Values estimated by a neural network for materials that may not exist (not simulated directly):

Task: estimate the ML-DFT (r2SCAN) result for Ti2F6Pt (C2/m).
Answer: plasma frequency ω_p 1.43 eV

Task: estimate the ML-DFT (r2SCAN) result for Sc2In2N3 (P3m1).
Answer: plasma frequency ω_p 3.66 eV